Machine-learning estimates, not calculations

Within ML-r2SCAN+rVV10, P6₃/mmc Ti₂GaN(0001) with a P6₃/mcm Zr₅Si₃(0001) overlayer is found to have a work of separation (WoS) of 4.25 J m-2.
Within ML-r2SCAN+rVV10, Cmcm FeAl₆(100) with a Pm3̄m HoHg(110) overlayer is found to have a work of separation (WoS) of 2.38 J m-2.
I4̄3d Cu₁₅Si₄(110) with a Cmcm BaPd(010) overlayer was studied in ML-r2SCAN+rVV10, where its work of separation (WoS) equals 1.87 J m-2.
Pd(111)/Mo-ended A15-type Mo₃Si(110) was studied in ML-r2SCAN+rVV10 (remark: this method has passed no lab check, and failed one on pairs that react), where its interfacial cleavage energy equals 4.61 J m-2.